Machine-learning estimates, not calculations

compound & functional & remark & work of separation [J/m²] \\
\hline
ScRh3(110) on top of Be2C(111) & ML-predicted r²SCAN+rVV10 & this method failed a lab check: work of separation & 2.8 \\
VNi3(101) on top of YGa2(10-11) & ML-predicted r²SCAN+rVV10 & - & 3.8 \\